# Output of a DFT surrogate for known or invented materials (not first-principles results)

Within ML-r²SCAN, RhAsS (space group Pca2₁) is found to have a compression modulus of 154 GPa.

Within ML-r²SCAN, a neutral W vacancy in La3Si9RhW2 (space group C2/m) (W-rich) is found to have an E_form of 1.96 eV.

Within ML-r²SCAN, La₄SeSO₂F₄ (space group P6₃/m) is found to have a hole effective mass of 2.35 m_e.

Within ML-r²SCAN, the (202̄1) facet of Fe₃ZnSi₂ (space group P6/mmm) is found to have a surface energy σ of 1.89 J/m2.

Within ML-r²SCAN, the (101) facet of Zr₃Ti₂₁Ga₆Co₂ (space group Fddd) is found to have a workfunction of 3.77 eV.

Within ML-r2SCAN+rVV10, the (100) surface of Li2CdSnSe4 (space group Pna21) is found to have an ionization energy of 6.05 eV.

an IrSn₂/AlN(101̄0) Schottky contact was studied in ML-r2SCAN with HSE06 band edges (remark: this method failed a lab check), where its n-type SBH equals 3.00 eV.

The (101̄2) facet of Sc₃AsP₂ (space group P3̄m1) was studied in ML-r²SCAN, where its workfunction equals 4.35 eV.

K(110) on GaPO4(01−12) (berlinite structure) was studied in ML-r2SCAN+rVV10 with HSE06 band edges, where its n-type SBH equals 1.63 eV.

Within ML-r²SCAN, AgGa(SO₄)₂ (space group C2/m) (remark: without LO-TO splitting) is found to have an ω_max(Γ) of 1281 cm-1.

amorphous As18Sb8Te74 was studied in ML-HSE (remark: a learned potential made the glass), where its predicted electronic gap not counting tail states equals 1.16 eV.

Within ML-r2SCAN+rVV10, As₁₁Sb₃₃Se₉Te₄₇ glass (remark: a learned potential made the glass) is found to have a material density of 5.70 g/cm3.

Within ML-r²SCAN, BaHg₂O₃ (space group P3̄) (300 K) is found to have a lattice thermal conductivity without isotope scattering of 1.86 W m⁻¹ K⁻¹.

Zr₃V₄B₂O₁₃ (space group P2₁/c) was studied in ML-r2SCAN+U, where its compression modulus equals 178 GPa.

Sr₁₇Ta₇Tl₇GeO₄₇ (space group Cm) was studied in ML-r²SCAN, where its G-modulus equals 58 GPa.

Within ML-r2SCAN+rVV10, La₀.₅Sc₀.₅OxNy glass (N/(N+O) = 0.38) (remark: a learned potential made the glass) is found to have a Young's modulus of elasticity of 95 GPa.

The (311) facet of FeNiB (space group Fmmm) was studied in ML-GGA-PBEsol, where its surface energy σ equals 2.77 J/m2.

amorphous SiO₂/HfO₂ with a mixed-oxide dipole layer (50% Li, 50% Y) was studied in ML-r²SCAN (remark: a learned potential made the glass; this method failed a lab check; the HfO2 is largely crystalline), where its threshold voltage shift ΔV_th equals -0.668 V.

Within ML-r²SCAN, the (010) facet of CuTaWO₇ (space group C2/m) is found to have a surface energy σ of 0.71 J/m2.

Within ML-DD-RSH-CAM, substitutional As on the Ge site (AsGe) in Sc₂GeSe₄ (space group Pnma) (remark: further charges may be stable) is found to have a transition level ε(0/-1) measured from the VBM of 1.11 eV.

Within ML-r2SCAN with HSE06 band edges, a Hf₂Ni/InAlP₂(001) Schottky contact (remark: this method failed a lab check) is found to have an n-type SBH of 1.00 eV.

Within ML-r2SCAN+D3, As₂₅Ge₁₂S₃₀Se₂₃Si₁₀ glass (remark: a learned potential made the glass) is found to have a formation energy of -0.22 eV per atom.

The (101̄0) facet of YZrMn₄ (space group P6₃mc) was studied in ML-r²SCAN, where its surface energy σ equals 1.61 J/m2.

Within ML-r2SCAN+rVV10, La₀.₆₆Ta₀.₃₄O₁.₈₄ glass (remark: a learned potential made the glass) is found to have a material density of 7.00 g/cm3.